Within ML-r²SCAN, a-Si0.507C0.493:H (27 at.% H, 2.415 g/cc) (remark: a learned potential made the glass) is found to have an ε(0) of 8.6.

In4Pb3O12 [I-43d] was studied in ML-r²SCAN, where its hole eff. mass equals 6.5 m_e.

VRu4Ge3(001) surface [I4/mmm] was studied in ML-r²SCAN, where its vacuum work function equals 4.61 eV.

Sr3Te2Se(10-10) surface [P-3m1] (from the bulk band edges) was studied in ML-r²SCAN+rVV10, where its IP equals 3.80 eV.

HfMo2 on CdSe(000-1) was studied in ML-r²SCAN, where its interfacial energy per unit area (γ_int) equals 0.22 J/m^2.

Within ML-r²SCAN+rVV10 with HSE06 band edges, the AlInP2 (112) (P-4m2) [zincblende (110)]/Ga2O3 (10-11) (R-3c) interface is found to have a VBM of AlInP2 relative to Ga2O3 of 3.10 eV.

Within ML-r²SCAN, a Ti5Te4 contact to c-BN (001) is found to have an interfacial energy per unit area (γ_int) of 3.28 J/m^2.

A neutral O vacancy in CaRh2B2O [I4/mmm] (O-rich) was studied in ML-r²SCAN, where its ΔEf equals 5.21 eV.